Estimates for ideal, clean interfaces

With surrogate r2SCAN+rVV10, we obtain for cubic V(100) covered by cubic ScAl3(110) a work of separation per unit area of 3.91 J m⁻².

With surrogate r2SCAN+rVV10, we obtain for orthorhombic CsPbBr3(010) covered by orthorhombic Ga(001) (remark: this method failed a lab check: work of separation) a work of separation per unit area of 0.45 J m⁻².